{"formula": "BaReO4", "sg": "Cmcm", "case": "neutral point defect V_O, O-rich", "xc": "ML-r²SCAN", "E_form [eV]": 4.02}